Machine-learning estimates, not calculations

We ran ML-estimated r2SCAN+rVV10 on an orthorhombic YSi(010)/α-Li3N(10-10) junction (remark: this method failed a lab check: work of separation) and found that its work of separation is 1.2 J/m^2.
When a fcc Pt(100)/L21 Co2MnAl(110) junction is calculated with ML-estimated r2SCAN+rVV10, the work of separation is 5.1 J/m^2.
When a WC-type MoP(0001)/tetragonal SrGa4(101) junction is calculated with ML-estimated r2SCAN+rVV10, the work of separation is 3.6 J/m^2.
We ran ML-estimated r2SCAN+rVV10 on a tetragonal TiAl3(112)/cubic HoTl(110) junction and found that its work of separation is 2.2 J/m^2.